orthorhombic SbCuTe$_{2}$ in No. 62
functional: ML-r2SCAN+rVV10
static dielectric constant: 45

tetragonal K$_{5}$Gd$_{4}$Sn$_{4}$O$_{16}$F in No. 82
functional: ML-r²SCAN
static dielectric constant: 14